Compound & Space group & Theory & Result \\
\hline
Ni15Ge4Si & P4/mmm & ML-r2SCAN meta-GGA & states at the Fermi level 0.456 per eV per atom \\
SiCF8 & P42/m & ML-r2SCAN+U+rVV10 and HSE06 & ionic permittivity 1.49 \\